Surrogate-model predictions for materials that may not exist (not simulated directly):

At the ML-r2SCAN+U level, CrScMgO₄ [R3̄m, No. 166] shows a rigidity modulus of 74 GPa.
According to ML-r2SCAN, without spin-orbit coupling, over all directions, MoMg₂Ba₄Cl₄O₇ [P1̄, No. 2] has a me* of 4.3 m_e.
At the ML-r2SCAN level, SnRhAgS₃ [Cmcm, No. 63] shows a heat of formation of -0.42 eV per atom.
At the ML-HSE06 + spin-orbit coupling level, the Ge₀.₈₁₂₅Si₀.₁₈₇₅/Ga₀.₆₈₇₅Al₀.₃₁₂₅As interface (substrate: Si(001)) (remark: this method failed a lab check) shows a ΔEv (first layer relative to the second layer) of 0.58 eV.